Estimated by a model fitted to DFT

surrogate r2SCAN+rVV10 run on Fm-3m Co2MnGe(100) on Fd-3m TiW(100) [bcc (100)] finished: work of interfacial separation = 5.1 J m-2
surrogate r2SCAN+rVV10 run on film of Ir(100) (Fm-3m) on CaF2(111) (Fm-3m) (remark: this method failed a lab check: work of separation) finished: work of interfacial separation = 0.5 J m-2
surrogate r2SCAN+rVV10 run on film of Co(110) (Fm-3m) on MgCu2(111) (Fd-3m) finished: work of interfacial separation = 3.2 J m-2
surrogate r2SCAN+rVV10 run on film of Fe(110) (Im-3m) on Ta2Ni(211) (I4/mcm) finished: work of interfacial separation = 5 J m-2